Calculated results with some random noise added

approximate r2SCAN gives N(O) diffusing via V(O) [+1] in SnO2 in P42/mnm (rutile) a migration energy (along [0 0 1]) of 2.06 eV.
approximate r2SCAN predicts that the 0 state of Mo on interstitial sites in germanium (remark: At the highest saddle the closed shell isn't the lowest electronic state; If the spin changes on the way, to 2 unpaired electrons, the barrier in r2SCAN in the smaller cell could be as low as 0.80 eV; If the spin changes on the way, to 4 unpaired electrons, the barrier in r2SCAN could be as low as 0.80 eV; If the spin changes on the way, to 4 unpaired electrons, the barrier in HSE06 could be as low as 0.87 eV) has a migration barrier (in all three dimensions) of 2.17 eV.
approximate r2SCAN gives the Se_Si-V_Si pair carrying total charge -2 in SiC (4H) a rate-limiting migration barrier (within the (0 0 1) plane) of 5.04 eV.
approximate HSE06 gives Sn on interstitial sites, q = 0 in zinc-blende ZnTe a diffusion barrier (in all three dimensions) of 0.34 eV.
approximate HSE06 predicts that the +3 state of Ga on interstitial sites in α-Al2O3 has an activation energy for migration (in all three dimensions) of 2.34 eV.
approximate r2SCAN predicts that Mn_Co with a neighbouring V_Co in CoSi2 in Fm-3m (fluorite-type) (remark: The search reached its limit of time before it had tried every likely hop, so a lower path is likelier than usual) has a kinetic barrier to long-range diffusion (at least along [0 1 1]) of 2.21 eV.
approximate r2SCAN predicts that Ga_Ir + V_Ir complex in Ir (fcc) has a migration enthalpy (in all three dimensions) of 2.35 eV.
approximate HSE06 gives the +1 state of diffusing Br interstitials in SrTiO3 (tetragonal) (remark: The lowest form's or the saddle's largest moves, in the smaller cell and then in HSE06, add up to over 0.8 Å, so HSE06's value is less sure) a migration enthalpy (in all three dimensions) of 1.43 eV.
approximate HSE06 predicts that mobile interstitial Mo in the +2 charge state in rutile GeO2 (unpaired electrons: 2) has a long-range migration barrier (along [0 0 1]) of 2.21 eV.
approximate HSE06 gives Zn_int, q = 0 in zinc-blende GaAs a diffusion barrier (in all three dimensions) of 1.29 eV.
approximate r2SCAN predicts that Cu atom at an interstitial site in the 0 charge state in BN in P63/mmc (hexagonal, unpaired electrons: 1) has a migration barrier (within the (0 0 1) plane) of 0.28 eV.
approximate r2SCAN predicts that Au interstitial in charge state -1 in hafnon, HfSiO4 has a migration barrier (along [0 0 1]) of 0.52 eV.
approximate HSE06 predicts that S on O moving with a neighbouring V_O in the 0 charge state in wurtzite ZnO (remark: In r2SCAN, at the highest saddle, a mostly filled level lies 0.18 eV above the host's conduction edge, so with that method's gap the defect may not hold this charge there) has a migration enthalpy (within the (0 0 1) plane) of 3.3 eV.
approximate r2SCAN predicts that Cl interstitial with charge -1 in wurtzite AlN (remark: r2SCAN's barrier changed by +0.32 eV from the smaller supercell to the larger, so it may not be converged in the cell's size) has a hopping barrier for long-range diffusion (within the (0 0 1) plane) of 0.94 eV.
approximate r2SCAN predicts that S atom at an interstitial site, q = -2 in LiTaO3 in R3c (rhombohedral) (remark: In r2SCAN a form with the displaced host atom further from the guest, or the host further rearranged, lies up to 0.3 eV below the lowest compact form; The lowest form's or the saddle's largest moves, in the smaller cell and then in HSE06, add up to over 0.8 Å, so HSE06's value is less sure) has an activation energy for migration (along [1 -1 -1]) of 0.81 eV.
approximate HSE06 predicts that F_O with a neighbouring V_O in charge state +1 in tetragonal ZrO2 (remark: At the highest saddle the closed shell isn't the lowest electronic state) has a migration barrier (within the (0 0 1) plane) of 1.45 eV.
approximate r2SCAN gives C interstitial in Ti in P63/mmc (hcp) a rate-limiting migration barrier (within the (0 0 1) plane) of 1.91 eV.